{"formula": "amorphous B52Ga28Si20 oxide", "xc": "ML-r2SCAN with HSE06's shift", "remark": "a learned potential made the glass; this method failed a lab check", "predicted Tauc-plot optical bandgap [eV]": 5.6}
{"formula": "GaP/In0.25Al0.4375Ga0.3125As0.875P0.125 heterojunction, strained to GaAs (110)", "xc": "ML-HSE06 with spin–orbit coupling", "remark": "this method failed a lab check", "conduction band step from the first layer to the second layer [eV]": 0.1}
{"formula": "amorphous silicon scandium tantalum oxynitride (Sc/(Si+Sc+Ta) = 0.28, Ta/(Si+Sc+Ta) = 0.11, N/(N+O) = 0.27)", "xc": "ML-r²SCAN", "remark": "a learned potential made the glass", "energy of formation per atom [eV atom⁻¹]": -2.6}
{"formula": "Zn in contact with InAs(100)", "xc": "ML-r²SCAN", "interfacial energy γ [J/m²]": 0.6}
{"formula": "ScB12 in contact with GaN(0001)", "xc": "ML-r2SCAN with HSE06 band edges", "remark": "this method failed a lab check", "Schottky barrier height for electrons [eV]": 1.3}
{"formula": "KNbO3/SrHfO3 heterojunction, strained to K0.5Ag0.5TaO3 (001)", "xc": "an ML model of a dielectric-dependent hybrid with spin–orbit coupling", "remark": "this method failed a lab check", "valence band step from the second layer to the first layer [eV]": 0.4}
{"formula": "amorphous Al0.9Hf0.1O1.55 on GaAs", "xc": "ML-r2SCAN with hybrid band edges", "remark": "a learned potential made the glass; this method failed a lab check", "conduction band discontinuity (insulator relative to the semiconductor) [eV]": 2.3}
{"formula": "ordered Sr0.5Ca0.5Se", "sg": "P63/mmc", "xc": "ML-r2SCAN+rVV10", "electron band mass [m₀]": 0.5}
{"formula": "ZnGa3Ag3Hg2S9(0 1 0) surface", "sg": "P-1", "xc": "ML-r2SCAN+rVV10", "ionisation energy [eV]": 6.1}
{"formula": "cubic GaN(111)A with a Si3Ge(112) [diamond structure (110)] overlayer, fit 2", "xc": "ML-r2SCAN+rVV10 with HSE06 band edges", "valence band step from the substrate to the film [eV]": 1.9}
{"formula": "Y5As4P", "sg": "I4/mmm", "xc": "ML-HSE06", "predicted band gap [eV]": 0.0}
{"formula": "K0.5Na0.5NbO3/KTa0.75Sb0.25O3 heterojunction, strained to K0.5Ag0.5NbO3 (001)", "xc": "an ML model of a dielectric-dependent hybrid with spin–orbit coupling", "remark": "this method failed a lab check", "valence band step from the second layer to the first layer [eV]": 0.4}